Ba3Pd4Ge4 (#217), single Ge ↔ Pd site swap, charge: 0; ML-r2SCAN meta-GGA; close anti-site pair energy: 1.10 eV
LiZn2AlSe4 (#121), single Li ↔ Zn site swap, charge: 0; ML-r2SCAN meta-GGA; close anti-site pair energy: 0.38 eV
Sn2Rh3B5 (Ibam), Rh and B on each other's sites, charge: 0; ML-r2SCAN meta-GGA; close anti-site pair energy: 2.09 eV
YIn23Al8P32 (#111), single Al ↔ Y site swap, charge: 0; ML-r2SCAN meta-GGA; close anti-site pair energy: -0.13 eV
NaTa2N3 (#194), single Ta ↔ Na site swap, charge: 0; ML-r2SCAN meta-GGA; close anti-site pair energy: 4.57 eV
YZn4Al8 (#139), single Al ↔ Zn site swap, charge: 0; ML-r2SCAN meta-GGA; close anti-site pair energy: 0.06 eV
Ni2YFe3O8 (#123), single Ni ↔ Y site swap, charge: 0; ML-r2SCAN+U; close anti-site pair energy: 1.74 eV
SrRh4P3 (#123), single P ↔ Rh site swap, charge: 0; ML-r2SCAN meta-GGA; close anti-site pair energy: 3.48 eV
Ni20Ga5Ir7O44 (#6), single Ga ↔ Ir site swap, charge: 0; ML-r2SCAN meta-GGA; close anti-site pair energy: -0.16 eV
copper antimony disulphide (#62), single Cu ↔ Sb site swap, charge: 0; ML-r2SCAN+rVV10; close anti-site pair energy: 1.77 eV
Ni8P6Pd3Pt16 (P4/mmm), Pd and Ni on each other's sites, charge: 0; ML-r2SCAN meta-GGA; close anti-site pair energy: -0.04 eV
Ca2In5Sn (Pbam), In and Sn on each other's sites, charge: 0; ML-r2SCAN meta-GGA; close anti-site pair energy: 0.13 eV
RbCr3O8 (#147), single O ↔ Rb site swap, charge: 0; ML-r2SCAN meta-GGA; close anti-site pair energy: 5.17 eV
Sr2YFeSe5 (#62), single Sr ↔ Y site swap, charge: 0; ML-r2SCAN+rVV10; close anti-site pair energy: 1.25 eV
SrGa2O4 (Pna21), Sr and Ga on each other's sites, charge: 0; ML-r2SCAN meta-GGA; close anti-site pair energy: 3.07 eV
Li4Ta5N2O11 (Fddd), Li and Ta on each other's sites, charge: 0; ML-r2SCAN meta-GGA; close anti-site pair energy: 1.97 eV
La7Ga7O30 (#148), single La ↔ Ga site swap, charge: 0; ML-r2SCAN+U; close anti-site pair energy: 2.68 eV
Ni8BAs2 (Cm), As and B on each other's sites, charge: 0; ML-r2SCAN+rVV10; close anti-site pair energy: 1.35 eV
Fe2ScTe3 (R3m), Fe and Sc on each other's sites, charge: 0; ML-r2SCAN+rVV10; close anti-site pair energy: 1.14 eV
LaYCo2Ni6B2 (#191), single La ↔ Y site swap, charge: 0; ML-r2SCAN meta-GGA; close anti-site pair energy: 0.15 eV
TaRh (#51), single Ta ↔ Rh site swap, charge: 0; ML-r2SCAN meta-GGA; close anti-site pair energy: 1.19 eV
SrCa2Pd2Ga7 (#166), single Pd ↔ Ga site swap, charge: 0; ML-r2SCAN meta-GGA; close anti-site pair energy: 0.50 eV
alpha-manganese(II) orthogermanate, single Mn ↔ Ge site swap, charge: 0; ML-r2SCAN+U; close anti-site pair energy: 2.37 eV
Ca6SmN5 (#193), single Ca ↔ Sm site swap, charge: 0; ML-r2SCAN meta-GGA; close anti-site pair energy: 0.58 eV